Surrogate-model predictions

Formula  Space group  Case  Theory  Remark  Result
cubic Y2O3  Ia-3  interstitial Co next to interstitial Fe  estimated HSE06  shallow levels aren't counted  ε(3+/2+) − Ev 2.1 eV
cubic CdTe  F-43m  Ti_i migration, zinc-blende, neutral charge state  ML-r2SCAN  -  migration barrier 0.69 eV
α-quartz SiO2  -  Ge-Sc pair (Ge_Si–Sc_Si)  ML-predicted HSE06  shallow levels aren't counted  ε(0/-) − Ev 1.52 eV
wurtzite GaN  P6_3mc  Si-Na pair (Si_N–Na_i)  estimated HSE06  shallow levels aren't counted  ε(4+/2+) − Ev 0.02 eV
ZnTe  F-43m  La on Zn's site next to P on Te's site  surrogate HSE06  -  binding energy of the complex (La_Zn[+] + P_Te[-] → (La_Zn-P_Te)[0], positive = bound) 0.64 eV
diamond (C)  -  Al-Cl pair (Al_C–Cl_C)  estimated HSE06  -  binding energy of the complex (Al_C[-] + Cl_C[0] → (Al_C-Cl_C)[-], positive = bound) 1.52 eV
2H-MoS2  -  F-Re pair (F_S–Re_Mo)  ML-HSE06  -  binding energy of the complex (F_S[-] + Re_Mo[0] → (F_S-Re_Mo)[-], positive = bound) 0.37 eV
baddeleyite-type HfO2  -  N-Sc pair (N_O–Sc_Hf)  ML-HSE06  -  binding energy of the complex (N_O[2+] + Sc_Hf[-] → (N_O-Sc_Hf)[+], positive = bound) 0.81 eV
cubic CaF2  Fm-3m  N_i migration, fluorite-type, neutral charge state  ML-predicted r2SCAN  -  migration barrier 0.69 eV
diamond cubic Si  Fd-3m  C-Si pair (C_i–Si_i)  ML-HSE06  -  binding energy of the complex (p-type limit, EF = Ev, positive = bound) 2.2 eV
4H-SiC  -  complex formed by a substitutional B impurity at the Si site and a substitutional vanadium impurity at the C site  surrogate HSE06  -  binding energy of the complex (B_Si[0] + vanadium_C[+] → (B_Si-vanadium_C)[+], positive = bound) 2.36 eV
monoclinic HfZrO4  Pc  N-F pair (N_O–F_i), ordered alloy  surrogate HSE06  -  binding energy of the complex (N_O[3+] + F_i[-] → (N_O-F_i)[2+], positive = bound) 1.52 eV